However they are worded, all statements below give machine-learned estimates of the named method's results, not calculations or measurements. Some random noise has been added.

The interfacial segregation energy for a single Ni interstitial at the interface that Si(110) forms with ZrC (remark: an idealized interface), according to ML-DFT (r2SCAN), is about -2.10 eV.
In this work, the best-site segregation energy (interface minus semiconductor interior) for the W interstitial at the buried interface of YPd3-covered Si(001) (remark: an idealized interface) at the ML-DFT (r2SCAN) level is -2.7 eV.
For the segregation energy of the Pt interstitial in the interfacial region of HfGe2/Si(001) (remark: an idealized interface), ML-DFT (r2SCAN) yields -1.75 eV.
Entry for P occupying one Si site at the interface of SiGe(110) with an overlayer of Pt7Cu (relaxed from COD 9017665) (remark: an idealized interface): ML-DFT (r2SCAN) segregation energy (final minus initial energy as the dopant leaves the semiconductor interior for the best interface site) = about -1.1 eV.
Checked the ML-DFT (r2SCAN) dopant segregation energy (positive if the dopant prefers the semiconductor interior to every interface site) for an interface between Mo3Si and Ge(110) containing one Mo atom in an interstitial position (remark: an idealized interface) and got -3.13 eV.
Density functional theory with ML-DFT (r2SCAN) puts the segregation energy (energy change on moving the dopant from inside the semiconductor to its most stable interface site) for substitutional In at the junction of C49-TiSi2 and SiGe(001) (remark: an idealized interface) at about -0.8 eV.
